Crystal; Method; Remark; Result
tetragonal Ba4As2O(110)/tetragonal ThOTe(001) heterojunction; ML-r2SCAN+rVV10 with HSE06 band edges; -; valence band offset (Ba4As2O relative to ThOTe) 0.8 eV
monoclinic NdPO4(010)/rhombohedral Sb2Te3(0001) heterojunction; ML-r2SCAN+rVV10 with HSE06 band edges; 4f levels left out; valence band offset (NdPO4 relative to Sb2Te3) -3.4 eV
half-Heusler HoNiSb(110)/tetragonal AgInS2(101) heterojunction; ML-r2SCAN+rVV10 with HSE06 band edges; 4f levels left out; valence band offset (HoNiSb relative to AgInS2) 1.1 eV
Nowotny–Juza LiZnN(110)/rhombohedral NaTmS2(10-14) heterojunction, lattice match 2; ML-r2SCAN+rVV10 with HSE06 band edges; 4f levels left out; valence band offset (LiZnN relative to NaTmS2) 0.9 eV
rhombohedral MnTiO3(0001)/hexagonal GaN(0001)B heterojunction, lattice match 3; ML-r2SCAN+rVV10 with HSE06 band edges; -; valence band offset (MnTiO3 relative to GaN) -0.2 eV
cubic BaTe(100)/orthorhombic PbSe(100) heterojunction; ML-r2SCAN+rVV10 with HSE06 band edges; -; valence band offset (BaTe relative to PbSe) -0.1 eV
cuprite Cu2O(110)/cubic GaAs(111)B heterojunction; ML-r2SCAN+rVV10 with HSE06 band edges; -; valence band offset (Cu2O relative to GaAs) -0.6 eV
P-3m1 CaZn2As2(0001) on P42/mnm SnO2(110); ML-r2SCAN+rVV10 with HSE06 band edges; -; valence band offset (CaZn2As2 relative to SnO2) 3.3 eV
P-3m1 CaMg2Sb2(10-11) on I-42d CuInSe2(101); ML-r2SCAN+rVV10 with HSE06 band edges; -; valence band offset (CaMg2Sb2 relative to CuInSe2) 0.8 eV
cubic InP(100)/monoclinic Ta2O5(100) heterojunction; ML-r2SCAN+rVV10 with HSE06 band edges; -; valence band offset (InP relative to Ta2O5) 3.5 eV
layered hexagonal MgMoN2(10-10)/orthorhombic Pb2OClF(001) heterojunction, lattice match 2; ML-r2SCAN+rVV10 with HSE06 band edges; -; valence band offset (MgMoN2 relative to Pb2OClF) 3.4 eV
tetragonal CsN3(112)/cubic SrO(100) heterojunction; ML-r2SCAN+rVV10 with HSE06 band edges; -; valence band offset (CsN3 relative to SrO) -1.1 eV
C2/c BiO2(100) on I222 Ag2BaSnSe4(001); ML-r2SCAN+rVV10 with HSE06 band edges; -; valence band offset (BiO2 relative to Ag2BaSnSe4) -1.9 eV
Pnma BaCO3(100) on Fd-3m Y2Ti2O7(110); ML-r2SCAN+rVV10 with HSE06 band edges; -; valence band offset (BaCO3 relative to Y2Ti2O7) 0.0 eV
rhombohedral LiCoO2(10-14)/orthorhombic AlTaO4(010) heterojunction; ML-r2SCAN+rVV10 with HSE06 band edges; -; valence band offset (LiCoO2 relative to AlTaO4) 0.8 eV
ReO3-type ScF3(110)/tetragonal GeO2(110) heterojunction; ML-r2SCAN+rVV10 with HSE06 band edges; -; valence band offset (ScF3 relative to GeO2) -2.9 eV
cubic ZnTe(110)/tetragonal Ag4SiO4(101) heterojunction; ML-r2SCAN+rVV10 with HSE06 band edges; -; valence band offset (ZnTe relative to Ag4SiO4) 0.9 eV
hexagonal MoSe2(0001)/trigonal La2O2Se(01-11) heterojunction; ML-r2SCAN+rVV10 with HSE06 band edges; -; valence band offset (MoSe2 relative to La2O2Se) 0.0 eV
1:2 ordered perovskite Ba3MgNb2O9(10-12)/SiO2(100) (I-42d) heterojunction; ML-r2SCAN+rVV10 with HSE06 band edges; -; valence band offset (Ba3MgNb2O9 relative to SiO2) 1.7 eV
rhombohedral Sr2NI(10-14)/cubic AlP(110) heterojunction; ML-r2SCAN+rVV10 with HSE06 band edges; -; valence band offset (Sr2NI relative to AlP) 0.4 eV
B3 AlSb(110)/tetragonal SnO2(100) heterojunction, lattice match 3; ML-r2SCAN+rVV10 with HSE06 band edges; -; valence band offset (AlSb relative to SnO2) 3.2 eV
cubic CsBr(110)/cubic ScNiSb(100) heterojunction; ML-r2SCAN+rVV10 with HSE06 band edges; -; valence band offset (CsBr relative to ScNiSb) -4.5 eV
rhombohedral CuRhO2(01-12)/cubic BaTe(100) heterojunction; ML-r2SCAN+rVV10 with HSE06 band edges; -; valence band offset (CuRhO2 relative to BaTe) -0.3 eV
orthorhombic PtO2(100)/cubic Ca3BiN(110) heterojunction, lattice match 2; ML-r2SCAN+rVV10 with HSE06 band edges; -; valence band offset (PtO2 relative to Ca3BiN) -1.3 eV